{"formula": "MoNbTeSeS2", "sg": "P3m1, No. 156", "xc": "ML-r2SCAN+rVV10", "plasma frequency ωp [eV]": 1.26}